Estimates from a network trained on simulations for known or invented materials (not simulated directly):

Calculations on the LaRu2/AlN(10-10) metal-semiconductor junction with ML-r²SCAN with HSE06 band edges (remark: this method failed a lab check) yield an electron barrier of 2.94 eV.